Approximate values from a learned model (not simulated directly)

Within ML-r2SCAN+rVV10 with HSE06 band edges, monolayer BiOBr on TaN(110) (remark: this method failed a lab check) is found to have an Ec − EF at the interface of -0.5 eV.
Within ML-r2SCAN+rVV10 with HSE06 band edges, Os(0001)/single-layer α-In₂Se₃ (octahedral In down) (remark: this method failed a lab check) is found to have an Ec − EF at the interface of -0.2 eV.
Within ML-r2SCAN+rVV10 with HSE06 band edges, Ag(110)/single-layer SnSe₂ (remark: this method failed a lab check) is found to have an Ec − EF at the interface of 0.0 eV.
Ag(111)/single-layer PtSe₂ was studied in ML-r2SCAN+rVV10 with HSE06 band edges (remark: this method failed a lab check), where its Ec − EF at the interface equals 0.7 eV.
monolayer Bi2Se3 on Ag(110) was studied in ML-r2SCAN+rVV10 with HSE06 band edges (remark: this method failed a lab check), where its Ec − EF at the interface equals -0.9 eV.
Within ML-r2SCAN+rVV10 with HSE06 band edges, monolayer HfSe2 on Ca2N (remark: this method failed a lab check) is found to have an Ec − EF at the interface of 0.1 eV.
Within ML-r2SCAN+rVV10 with HSE06 band edges, Tl(101̄0)/single-layer BiOI (remark: this method failed a lab check) is found to have an Ec − EF at the interface of -0.5 eV.
ZrSiTe/single-layer PdS₂ was studied in ML-r2SCAN+rVV10 with HSE06 band edges (remark: this method failed a lab check), where its Ec − EF at the interface equals 0.9 eV.
Ga(010)/single-layer GaTe was studied in ML-r2SCAN+rVV10 with HSE06 band edges (remark: this method failed a lab check), where its Ec − EF at the interface equals 0.7 eV.
monolayer GeSe on Ag(111) was studied in ML-r2SCAN+rVV10 with HSE06 band edges (remark: this method failed a lab check), where its Ec − EF at the interface equals 0.8 eV.
Within ML-r2SCAN+rVV10 with HSE06 band edges, Al(110)/single-layer TiS₃ (remark: this method failed a lab check) is found to have an Ec − EF at the interface of 0.1 eV.
Within ML-r2SCAN+rVV10 with HSE06 band edges, ZrN(100)/single-layer SnSe₂ (remark: this method failed a lab check) is found to have an Ec − EF at the interface of 0.0 eV.
Within ML-r2SCAN+rVV10 with HSE06 band edges, TaS₂/single-layer SnSe (remark: this method failed a lab check) is found to have an Ec − EF at the interface of 1.6 eV.
Within ML-r2SCAN+rVV10 with HSE06 band edges, Fe(100)/single-layer PtSe₂ (remark: this method failed a lab check) is found to have an Ec − EF at the interface of 1.2 eV.
monolayer TiS3 on Y(0001) was studied in ML-r2SCAN+rVV10 with HSE06 band edges (remark: this method failed a lab check), where its Ec − EF at the interface equals 0.0 eV.
Os(101̄0)/single-layer ZrS₃ was studied in ML-r2SCAN+rVV10 with HSE06 band edges (remark: this method failed a lab check), where its Ec − EF at the interface equals 0.2 eV.
ZrSiS/single-layer phosphorene was studied in ML-r2SCAN+rVV10 with HSE06 band edges (remark: this method failed a lab check), where its Ec − EF at the interface equals 0.8 eV.
TiTe₂/single-layer HfS₂ was studied in ML-r2SCAN+rVV10 with HSE06 band edges (remark: this method failed a lab check), where its Ec − EF at the interface equals 0.3 eV.
Within ML-r2SCAN+rVV10 with HSE06 band edges, Ni(100)/single-layer HfSe₂ (remark: this method failed a lab check) is found to have an Ec − EF at the interface of 0.2 eV.
RuAl(110)/single-layer GaS was studied in ML-r2SCAN+rVV10 with HSE06 band edges (remark: this method failed a lab check), where its Ec − EF at the interface equals 0.9 eV.
Within ML-r2SCAN+rVV10 with HSE06 band edges, monolayer PdSe2 on TiC(100) (remark: this method failed a lab check) is found to have an Ec − EF at the interface of 0.9 eV.
CoSi₂(111)/single-layer WSSe (Se side down) was studied in ML-r2SCAN+rVV10 with HSE06 band edges (remark: this method failed a lab check), where its Ec − EF at the interface equals 1.7 eV.
Within ML-r2SCAN+rVV10 with HSE06 band edges, Pb(111)/single-layer MoSSe (S side down) (remark: this method failed a lab check) is found to have an Ec − EF at the interface of 0.2 eV.
Re(101̄0)/single-layer GaS was studied in ML-r2SCAN+rVV10 with HSE06 band edges (remark: this method failed a lab check), where its Ec − EF at the interface equals 0.9 eV.
Within ML-r2SCAN+rVV10 with HSE06 band edges, TaSe₂/single-layer TiS₃ (remark: this method failed a lab check) is found to have an Ec − EF at the interface of 0.8 eV.
Within ML-r2SCAN+rVV10 with HSE06 band edges, Ta₂Se/single-layer MoSi₂N₄ (remark: this method failed a lab check) is found to have an Ec − EF at the interface of 0.3 eV.
Within ML-r2SCAN+rVV10 with HSE06 band edges, Au(110)/single-layer WSSe (Se side down) (remark: this method failed a lab check) is found to have an Ec − EF at the interface of 0.9 eV.
Within ML-r2SCAN+rVV10 with HSE06 band edges, Bi(0001)/single-layer h-BN (remark: this method failed a lab check) is found to have an Ec − EF at the interface of 2.8 eV.
Within ML-r2SCAN+rVV10 with HSE06 band edges, In(001)/single-layer h-BN (remark: this method failed a lab check) is found to have an Ec − EF at the interface of 2.6 eV.
Within ML-r2SCAN+rVV10 with HSE06 band edges, monolayer MoSe2 on TiN(100) (remark: this method failed a lab check) is found to have an Ec − EF at the interface of 0.2 eV.
Within ML-r2SCAN+rVV10 with HSE06 band edges, Cu(100)/single-layer InSe (remark: this method failed a lab check) is found to have an Ec − EF at the interface of 0.2 eV.
Within ML-r2SCAN+rVV10 with HSE06 band edges, monolayer phosphorene on Ir(100) (remark: this method failed a lab check) is found to have an Ec − EF at the interface of 0.3 eV.